{"compound": "amorphous Ta0.7Ca0.3O1.25Ti0.53 on 4H-SiC", "method": "ML-r2SCAN with hybrid band edges", "remark": "a learned potential made the glass; this method failed a lab check", "CBO (Ta0.7Ca0.3O1.25Ti0.53 relative to 4H-SiC) [eV]": -0.08}
{"compound": "GaN with an a-Be0.9Zr0.1O1.1 overlayer", "method": "ML-r2SCAN with hybrid band edges", "remark": "a learned potential made the glass; this method failed a lab check", "CBO (Be0.9Zr0.1O1.1 relative to GaN) [eV]": 2.69}
{"compound": "ML MoS2 with an a-Si0.7P0.3O2.15 overlayer", "method": "ML-r2SCAN with hybrid band edges", "remark": "a learned potential made the glass; this method failed a lab check", "CBO (Si0.7P0.3O2.15 relative to MoS2) [eV]": 3.02}
{"compound": "amorphous Ga0.7Hf0.3O1.65 on monolayer WS2", "method": "ML-r2SCAN with hybrid band edges", "remark": "a learned potential made the glass; this method failed a lab check", "CBO (Ga0.7Hf0.3O1.65 relative to WS2) [eV]": 0.48}
{"compound": "4H-SiC with an a-B0.6Ca0.4O1.3 overlayer", "method": "ML-r2SCAN with hybrid band edges", "remark": "a learned potential made the glass; this method failed a lab check", "CBO (B0.6Ca0.4O1.3 relative to 4H-SiC) [eV]": 1.47}
{"compound": "amorphous Sc2O3 on Ga2AsSb", "method": "ML-r2SCAN with hybrid band edges", "remark": "a learned potential made the glass; this method failed a lab check", "CBO (Sc2O3 relative to Ga2AsSb) [eV]": 2.39}
{"compound": "InSb with an a-Al0.7Si0.3O1.65 overlayer", "method": "ML-r2SCAN with hybrid band edges", "remark": "a learned potential made the glass; this method failed a lab check", "CBO (Al0.7Si0.3O1.65 relative to InSb) [eV]": 3.96}
{"compound": "amorphous Sm1O1.09N0.27 on InGaSb2", "method": "ML-r2SCAN with hybrid band edges", "remark": "a learned potential made the glass; this method failed a lab check; 4f levels left out", "CBO (Sm1O1.09N0.27 relative to InGaSb2) [eV]": 2.07}